According to ML-r²SCAN, Hf3Mg4Sc3GeN11 [I-42d] has an electron band mass of 0.4 m₀.

According to ML-r²SCAN, rhombohedral BaZrCdP₂O₁₆ [R-3m, no. 166] has an electron band mass of 6 m₀.

According to ML-r2SCAN+rVV10, orthorhombic Na₃Y₃Pu₂Te₈S [Ima2, no. 46] has an electron band mass of 15 m₀.

At the ML-r2SCAN+rVV10 level, monoclinic LiVO₂(OH)₂ [C2/c, no. 15] shows an electron band mass of 6 m₀.

According to ML-r2SCAN+U, triclinic Cs₂ScWO₆ [P1, no. 1] has an electron band mass of 8 m₀.

According to ML-r2SCAN+rVV10, tetragonal CoSi₁₄H₁₄I₈O₂ [P4₂/mmc, no. 131] has an electron band mass of 2.6 m₀.

According to ML-r²SCAN, Sr8Be2B3I3O13 [R-3c] has an electron band mass of 0.5 m₀.

At the ML-r2SCAN+U level, orthorhombic Rb₂CuCoF₆ [Cmmm, no. 65] shows an electron band mass of 5 m₀.

At the ML-r2SCAN+rVV10, without spin-orbit coupling, over all directions level, triclinic SbTeSe [P-1, no. 2] shows an electron band mass of 0.22 m₀.

At the ML-r2SCAN+rVV10 level, monoclinic C₁₆H₁₄O₆Zn [P2₁, no. 4] shows an electron band mass of 6 m₀.

At the ML-r²SCAN level, monoclinic FrPrP₄O₁₂ [P2₁, no. 4] shows an electron band mass of 0.5 m₀.

According to ML-r2SCAN+U, BaSF5 [C2/c] has an electron band mass of 6 m₀.

According to ML-r²SCAN, tetragonal AgCdF₄ [I4/mcm, no. 140] has an electron band mass of 19 m₀.

According to ML-r²SCAN, Ca3MoO5 [P21] has an electron band mass of 7 m₀.

At the ML-r2SCAN+rVV10 level, rhombohedral Hf₃PtSe₈ [R-3m, no. 166] shows an electron band mass of 0.5 m₀.

At the ML-r2SCAN+U level, orthorhombic Na₂FeCrF₈ [Cmmm, no. 65] shows an electron band mass of 23 m₀.

According to ML-r2SCAN+rVV10, K2NpUSe6 [Fm-3m] has an electron band mass of 3 m₀.

According to ML-r²SCAN, K2Na9Ag3H14 [I41] has an electron band mass of 0.7 m₀.

At the ML-r²SCAN level, Na2Ga2SiSe6 [Fdd2] shows an electron band mass of 0.4 m₀.

According to ML-r²SCAN, Li4ZnF6 [P-1] has an electron band mass of 0.7 m₀.

According to ML-r2SCAN, without spin-orbit coupling, over all directions, monoclinic CaZn₂O₃ [Cc, no. 9] has an electron band mass of 0.3 m₀.

At the ML-r2SCAN+rVV10 level, triclinic SrAg₂SnTeS₃ [P1, no. 1] shows an electron band mass of 0.3 m₀.

At the ML-r2SCAN+U level, monoclinic FrCs₂Cr₃Ga₃F₁₈ [P2₁, no. 4] shows an electron band mass of 7 m₀.

At the ML-r²SCAN level, monoclinic CaSi₂S₅ [C2/m, no. 12] shows an electron band mass of 0.8 m₀.

According to ML-r²SCAN, YSc3Mn2S8 [P-1] has an electron band mass of 1.0 m₀.

At the ML-r²SCAN level, monoclinic Na₂SrV₃O₉ [P2₁/c, no. 14] shows an electron band mass of 14 m₀.

At the ML-r²SCAN level, monoclinic Cs₂KCu₃PdSe₁₃ [Cm, no. 8] shows an electron band mass of 1.0 m₀.

At the ML-r²SCAN level, monoclinic Ba₃Ga₅O₁₀ [P2₁/m, no. 11] shows an electron band mass of 1.0 m₀.

At the ML-r2SCAN+rVV10 level, Sr2SI2 [R-3m] shows an electron band mass of 0.7 m₀.

According to ML-r²SCAN, orthorhombic NaCa₂ReN₄ [Pmn2₁, no. 31] has an electron band mass of 2.5 m₀.

According to ML-r²SCAN, orthorhombic AgEuAs₂O₇ [Pmm2, no. 25] has an electron band mass of 14 m₀.

At the ML-r2SCAN+U+rVV10 level, tetragonal Ag₂KMn₂Br₇ [I4/mmm, no. 139] shows an electron band mass of 0.3 m₀.